Learned estimates of DFT results for possibly hypothetical materials (not simulated directly)

Calculations on bilayer RhGeTe with ML-r2SCAN+rVV10 (remark: this method failed a lab check) yield an interfacial work of separation of 0.512 J m-2.